Estimated by a model fitted to DFT

NbTe<sub>4</sub>(110) on a Nb<sub>2</sub>B<sub>3</sub>(010) substrate; surrogate r2SCAN+rVV10; work of separation 2.4 J/m²
Fe<sub>2</sub>B(211) on a TbMg(110) substrate; surrogate r2SCAN+rVV10; work of separation 2.8 J/m²
K<sub>3</sub>AuO(100) on a LiBr(100) substrate; surrogate r2SCAN+rVV10; work of separation 0.3 J/m²
Co(0001)/B-terminated aluminium diboride-type ScB<sub>2</sub>(11−21) interface; surrogate r2SCAN+rVV10 (remark: this method has passed no lab check, and failed one on pairs that react); work of separation 4.6 J/m²
PtTe(0001) on a BaI<sub>2</sub>(001) substrate; surrogate r2SCAN+rVV10 (remark: this method failed a lab check: work of separation); work of separation 0.3 J/m²
Zr<sub>3</sub>Al<sub>3</sub>C<sub>5</sub>(0001) on a NbIr(100) substrate; surrogate r2SCAN+rVV10; work of separation 4.3 J/m²
Ti<sub>2</sub>C(100) on a ZnTe(100) substrate; surrogate r2SCAN+rVV10 (remark: this method failed a lab check: work of separation); work of separation 1.6 J/m²
LaNi<sub>2</sub>(100) on an AlN(11-20) substrate; surrogate r2SCAN+rVV10 (remark: this method failed a lab check: work of separation); work of separation 2.3 J/m²
WN(0001) on a Cs<sub>2</sub>TeBr<sub>6</sub>(111) substrate; surrogate r2SCAN+rVV10 (remark: this method failed a lab check: work of separation); work of separation 1 J/m²
PtCoO<sub>2</sub>(0001) on a V<sub>3</sub>Si(100) substrate; surrogate r2SCAN+rVV10; work of separation 6.5 J/m²
MnSb(10-10) on an Al(100) substrate; surrogate r2SCAN+rVV10; work of separation 1.6 J/m²
Cu<sub>2</sub>CdSiS<sub>4</sub>(010) on an AgCu<sub>2</sub>PS<sub>4</sub>(010) substrate; surrogate r2SCAN+rVV10; work of separation 0.8 J/m²
Pm-3m ThRh3(100) on I4/mmm NbPd3(001); surrogate r2SCAN+rVV10; work of separation 6.9 J/m²
Sr<sub>4</sub>P<sub>2</sub>O(110) on a Bi<sub>2</sub>O<sub>2</sub>Se(112) substrate; surrogate r2SCAN+rVV10; work of separation 1.1 J/m²
CaAg(001) on a RbTmO<sub>2</sub>(10-11) substrate; surrogate r2SCAN+rVV10 (remark: this method failed a lab check: work of separation); work of separation 1 J/m²
Ti<sub>2</sub>O<sub>3</sub>(0001) on a Ta<sub>2</sub>Si(112) substrate; surrogate r2SCAN+rVV10; work of separation 3.3 J/m²